{"formula": "amorphous NbAsS (atomic ratio Nb:As:S = 68:8:24)", "xc": "ML-r²SCAN with HSE06's shift", "remark": "a learned potential made the glass; this method failed a lab check", "predicted Tauc gap [eV]": 2.9}